At the ML-r2SCAN+rVV10 with HSE06 band edges level, ML α-In2Se3 (octahedral In down) on a Sc(0001) electrode (remark: this method failed a lab check) shows an electron barrier of 0.13 eV.
At the ML-r2SCAN+rVV10 with HSE06 band edges level, ML PtS2 on a NbN(100) electrode (remark: this method failed a lab check) shows an electron barrier of 0.89 eV.
At the ML-r2SCAN+rVV10 with HSE06 band edges level, ML InSe on a TiTe2 electrode (remark: this method failed a lab check) shows an electron barrier of 0.92 eV.
According to ML-r2SCAN+rVV10 with HSE06 band edges, ML phosphorene on an AuAl2(111) electrode (remark: this method failed a lab check) has an electron barrier of 0.42 eV.
At the ML-r2SCAN+rVV10 with HSE06 band edges level, monolayer PtS2 on MoSi2(110) (remark: this method failed a lab check) shows an electron barrier of 1.01 eV.
According to ML-r2SCAN+rVV10 with HSE06 band edges, ML BiOBr on an As(0001) electrode (remark: this method failed a lab check) has an electron barrier of -0.14 eV.
At the ML-r2SCAN+rVV10 with HSE06 band edges level, ML ZrSe3 on a Pd(110) electrode (remark: this method failed a lab check) shows an electron barrier of 0.39 eV.
According to ML-r2SCAN+rVV10 with HSE06 band edges, ML WSSe (Se side down) on an Au(111) electrode (remark: this method failed a lab check) has an electron barrier of 1.15 eV.
According to ML-r2SCAN+rVV10 with HSE06 band edges, ML SnSe2 on a Cu(110) electrode (remark: this method failed a lab check) has an electron barrier of 0.22 eV.
According to ML-r2SCAN+rVV10 with HSE06 band edges, ML SnSe on a PdBi2 electrode (remark: this method failed a lab check) has an electron barrier of 0.60 eV.
According to ML-r2SCAN+rVV10 with HSE06 band edges, ML ZrNCl on an AuIn2(111) electrode (remark: this method failed a lab check) has an electron barrier of 0.16 eV.
At the ML-r2SCAN+rVV10 with HSE06 band edges level, ML Sb2Te3 on a Bi(01-12) electrode (remark: this method failed a lab check) shows an electron barrier of -0.15 eV.
According to ML-r2SCAN+rVV10 with HSE06 band edges, monolayer BiOI on As(0001) (remark: this method failed a lab check) has an electron barrier of -0.18 eV.
At the ML-r2SCAN+rVV10 with HSE06 band edges level, monolayer BiOCl on Zn(10-10) (remark: this method failed a lab check) shows an electron barrier of -0.22 eV.
According to ML-r2SCAN+rVV10 with HSE06 band edges, monolayer WSe2 on TiSe2 (remark: this method failed a lab check) has an electron barrier of 1.80 eV.
According to ML-r2SCAN+rVV10 with HSE06 band edges, ML MoSSe (S side down) on a NbSe2 electrode (remark: this method failed a lab check) has an electron barrier of 1.18 eV.
According to ML-r2SCAN+rVV10 with HSE06 band edges, monolayer α-In2Se3 (octahedral In down) on Ag(111) (remark: this method failed a lab check) has an electron barrier of -0.55 eV.
According to ML-r2SCAN+rVV10 with HSE06 band edges, ML SnSe on a TiN(110) electrode (remark: this method failed a lab check) has an electron barrier of 0.80 eV.
According to ML-r2SCAN+rVV10 with HSE06 band edges, ML PtSe2 on a HfSiS electrode (remark: this method failed a lab check) has an electron barrier of 0.76 eV.
According to ML-r2SCAN+rVV10 with HSE06 band edges, ML BiOI on a Pd(110) electrode (remark: this method failed a lab check) has an electron barrier of -0.23 eV.
According to ML-r2SCAN+rVV10 with HSE06 band edges, monolayer TiS3 on Cd(0001) (remark: this method failed a lab check) has an electron barrier of 0.17 eV.
At the ML-r2SCAN+rVV10 with HSE06 band edges level, monolayer MoTe2 on Pd(100) (remark: this method failed a lab check) shows an electron barrier of 0.86 eV.
According to ML-r2SCAN+rVV10 with HSE06 band edges, ML SnS on a Tl(0001) electrode (remark: this method failed a lab check) has an electron barrier of 0.63 eV.
At the ML-r2SCAN+rVV10 with HSE06 band edges level, ML SnSe on a Pd(111) electrode (remark: this method failed a lab check) shows an electron barrier of 0.71 eV.